a-AsSbSe (atomic ratio As:Sb:Se = 44:18:38) by ML-r2SCAN+D3 (remark: a learned potential made the glass) -> ΔEf 0.00 eV atom⁻¹